# A fitted model's guesses for possibly hypothetical materials

## BaLaGa3O7 (space group Cmm2)
ML-r2SCAN results
stabilisation energy of the electron polaron: 115 meV

## LiGaSb$_{2}$Se$_{6}$ (space group P$\bar{3}$1c, #163)
ML-r²SCAN+rVV10 and r²SCAN results
stabilisation energy of the electron polaron: 16 meV

## CaS$_{2}$O$_{6}$F$_{2}$ (space group P$\bar{3}$, #147)
ML-r²SCAN+rVV10 and r²SCAN results
stabilisation energy of the electron polaron: 176 meV

## InO(OH) (space group P3m1, #156)
ML-r2SCAN results
stabilisation energy of the electron polaron: 88 meV